Values estimated by a neural network for possibly hypothetical materials (not first-principles results)

We ran ML-DFT-r2SCAN on TiZn₃ [I4/m] and found that its ω_p is 3.69 eV. We ran ML-r²SCAN+rVV10 on Sn₄SbGeS₂ [I4̄] and found that its ω_p is 3.09 eV. When BiY₆S₃ [P2₁/m] is calculated with ML-DFT-r2SCAN, the ω_p is 1.67 eV. When AlCu₃In [Cmcm] is calculated with ML-DFT-r2SCAN, the ω_p is 6.77 eV. When Ni2LiB2 [Cmmm] is calculated with ML-DFT-r2SCAN, the ω_p is 4.87 eV. When Mg₂TiNi₈Ge₂ [Cmm2] is calculated with ML-DFT-r2SCAN, the ω_p is 2.75 eV. We ran ML-DFT-r2SCAN on Pd3Ga2Si8 [Cmmm] and found that its ω_p is 3.93 eV. When SrAg3Al2 [Cmcm] is calculated with ML-DFT-r2SCAN, the ω_p is 3.72 eV. We ran ML-DFT-r2SCAN on Sc3TiIn4B [P1] and found that its ω_p is 2.44 eV. We ran ML-DFT-r2SCAN on HfZrAuLa [Amm2] and found that its ω_p is 2.85 eV. When Ca4Zr6TaBrN8 [Fm-3] is calculated with ML-DFT-r2SCAN, the ω_p is 2.40 eV. We ran ML-r²SCAN+rVV10 on YMo₂O₂ [R3m] and found that its ω_p is 3.71 eV.